ML-DFT (r2SCAN) predicts that Y2Ni4Zr3Ge (P-4m2) has a plasma frequency of 2.71 eV.
ML-r²SCAN+rVV10 with HSE06 band edges predicts that an OsSi (110)/Ca2SiO4 (100) heterostructure has a valence offset (film less substrate) of 3.53 eV.
ML-r²SCAN, quasi-harmonic to first order predicts that cubic Sc6Fe16Ga7Al (Fm-3m, cubic) has a mean linear thermal expansion at 300 K by r2SCAN of 9.3 10⁻⁶/K.
ML-hybrid DFT (HSE06) predicts that N on O's site in KBePO4 (Pna21) (remark: further charges may be stable) has a transition level above valence band (+1/0) of 1.08 eV.